Learned estimates of DFT results for known or invented materials (not first-principles results)

ML-r²SCAN run on orthorhombic Ca2CuIn intermetallic (space group Pmmn, no. 59) finished: plasma frequency = 3.28 eV
ML-r²SCAN run on orthorhombic Sc2NiGeRh4Au (space group Cmm2, no. 35) finished: plasma frequency = 3.09 eV
ML-r2SCAN+rVV10 run on La4BiSb2As (space group P2/m) finished: plasma frequency = 0.99 eV
ML-r²SCAN run on PrRu4C4 (space group Cm) finished: plasma frequency = 2.34 eV
ML-r2SCAN+rVV10 run on orthorhombic Ba3SrHfNi3Rh (space group Amm2, no. 38) finished: plasma frequency = 2.31 eV
ML-r²SCAN run on orthorhombic Sc3CuIrPt intermetallic (space group Cmmm, no. 65) finished: plasma frequency = 4.95 eV
ML-r²SCAN run on YSn2 (space group Fd-3m) finished: plasma frequency = 4.90 eV
ML-r²SCAN run on PtFeCrSb (space group F-43m) finished: plasma frequency = 3.41 eV
ML-r²SCAN run on orthorhombic CaLa5Zn6 intermetallic (space group Cmmm, no. 65) finished: plasma frequency = 3.24 eV
ML-r²SCAN run on tetragonal Y10Tm15Cr6Sn9 intermetallic (space group I4mm, no. 107) finished: plasma frequency = 1.58 eV
ML-r2SCAN, from the Fermi surface run on rhombohedral SrIrCu2 intermetallic (space group R3m, no. 160) finished: mean plasma frequency = 4.36 eV
ML-r²SCAN run on orthorhombic GeTe3 (space group Pmm2, no. 25) finished: plasma frequency = 7.59 eV
ML-r²SCAN run on rhombohedral nickel rhodium silicide (Ni3Rh2Si2) (space group R3m, no. 160) finished: plasma energy in r2SCAN = 4.15 eV
ML-r²SCAN run on tetragonal barium yttrium aluminum carbide (BaYAl8C2) (space group I-4, no. 82) finished: plasma frequency = 3.47 eV
ML-r²SCAN run on Ca3Pd7Al2 (space group R-3m) finished: plasma frequency = 3.71 eV
ML-r²SCAN run on trigonal manganese cobalt germanide (MnCo3Ge2) (space group P-3m1, no. 164) finished: plasma frequency = 4.42 eV
ML-r²SCAN run on tetragonal tungsten rhenium beryllium boride (W2ReBe4B4) (space group I4/mmm, no. 139) finished: plasma frequency = 4.63 eV
ML-r²SCAN run on SrLa3In2 (space group Pmc21) finished: plasma frequency = 1.49 eV
ML-r²SCAN run on tetragonal barium gold gallium germanide (BaAuGa2Ge) (space group I4mm, no. 107) finished: plasma frequency = 4.56 eV
ML-r²SCAN run on orthorhombic Ta4Al15Zn5 intermetallic (space group Cmmm, no. 65) finished: plasma frequency = 3.26 eV
ML-r²SCAN run on rhombohedral AsNi2In4 (space group R-3m, no. 166) finished: plasma frequency = 5.09 eV
ML-r²SCAN run on HoFe2Si2 (space group I4/mmm) finished: plasma frequency = 4.10 eV
ML-r²SCAN run on hexagonal nickel nitride (NiN) (space group P63/mmc, no. 194) finished: plasma frequency = 4.95 eV
ML-r²SCAN run on tetragonal SrMg3In intermetallic (space group P4/nmm, no. 129) finished: plasma frequency = 4.43 eV